# Machine-learning estimates for possibly hypothetical materials

When Ba2SiP2 (P21/c) is calculated with ML-r2SCAN and r2SCAN+rVV10, the clamped-ion dielectric permittivity ε(∞) is 9.2. We ran ML-DFT-r2SCAN on Al3FeHf4 (No. 1) and found that its enthalpy of formation is -0.30 eV per atom. We ran ML-HSE06 with spin–orbit coupling on the interface of In0.1875Al0.8125Sb with InP, strained to In0.375Al0.625As (001) (remark: this method failed a lab check) and found that its valence band lineup (In0.1875Al0.8125Sb measured from InP) is 1.09 eV. When a film of Ag3PS4(010) on ZnP2(001) is calculated with ML-r2SCAN+rVV10 with HSE06 band edges, the valence band lineup (Ag3PS4 measured from ZnP2) is -0.36 eV. We ran ML-r2SCAN+rVV10 on AlP(110)/Ni2In3(0001) (remark: this method failed a lab check) and found that its work of interfacial separation is 1.27 J m-2. We ran ML-r2SCAN+rVV10 on the Rb2Ba3AsTa3O13(1 1 1) surface (No. 63) and found that its surface energy σ is 0.82 J m-2. We ran ML-DFT-r2SCAN on the TiGa3/4H-SiC(000-1) contact and found that its interfacial energy σ is 1.49 J m-2. When P63/mmc V2AlC(0001) on P-62m Pd2Ge(10-11) is calculated with ML-r2SCAN+rVV10 (remark: this method failed a lab check), the work of interfacial separation is 4.24 J m-2.